Machine-learning estimates, not calculations

Within estimated r²SCAN+rVV10, LiF(100) covered by ThP(100) (remark: this method failed a lab check: work of separation) is found to have an ideal work of separation (W_sep) of 0.59 J/m².
Within estimated r²SCAN+rVV10, BiPO4(10-10) covered by TaNi3(010) (remark: this method failed a lab check: work of separation) is found to have an ideal work of separation (W_sep) of 1.92 J/m².
LuRh2(110) covered by ThN(100) was studied in estimated r²SCAN+rVV10, where its ideal work of separation (W_sep) equals 3.49 J/m².
Within estimated r²SCAN+rVV10, ZnTiO3(0001) covered by NiSi2(111) (remark: this method failed a lab check: work of separation) is found to have an ideal work of separation (W_sep) of 1.13 J/m².
Within estimated r²SCAN+rVV10, BaTe2(112) covered by V3Si(100) (remark: this method failed a lab check: work of separation) is found to have an ideal work of separation (W_sep) of 2.12 J/m².
RbLaSe2(11-20) covered by CaI2(0001) was studied in estimated r²SCAN+rVV10, where its ideal work of separation (W_sep) equals 0.23 J/m².
Within estimated r²SCAN+rVV10, CaCN2(01-12) covered by Ir(111) (remark: this method failed a lab check: work of separation) is found to have an ideal work of separation (W_sep) of 1.1 J/m².
Hf(0001) covered by Po(100) was studied in estimated r²SCAN+rVV10, where its ideal work of separation (W_sep) equals 2.7 J/m².
P63mc MoN(10-10) on I-42d MgGeAs2(100) was studied in estimated r²SCAN+rVV10 (remark: this method failed a lab check: work of separation), where its ideal work of separation (W_sep) equals 2.03 J/m².
Within estimated r²SCAN+rVV10, Er2O2Se(0001) covered by TiTe2(0001) (remark: this method failed a lab check: work of separation) is found to have an ideal work of separation (W_sep) of 0.47 J/m².
R-3m PdCoO2(01-12) on I4/mmm Pt2Si(100) was studied in estimated r²SCAN+rVV10, where its ideal work of separation (W_sep) equals 1.96 J/m².
Within estimated r²SCAN+rVV10, Ge(111) covered by YB4(110) (remark: this method failed a lab check: work of separation) is found to have an ideal work of separation (W_sep) of 2.91 J/m².
Within estimated r²SCAN+rVV10, KSnAs(10-10) covered by Ta(110) (remark: this method failed a lab check: work of separation) is found to have an ideal work of separation (W_sep) of 2.07 J/m².
Nb4O5(201) covered by Mo3Si(111) was studied in estimated r²SCAN+rVV10, where its ideal work of separation (W_sep) equals 3 J/m².
Ge(100) covered by YGa2(10-11) was studied in estimated r²SCAN+rVV10 (remark: this method failed a lab check: work of separation), where its ideal work of separation (W_sep) equals 1.65 J/m².
LiRhO2(10-14) covered by TiO2(100) [P42/mnm] was studied in estimated r²SCAN+rVV10, where its ideal work of separation (W_sep) equals 1.11 J/m².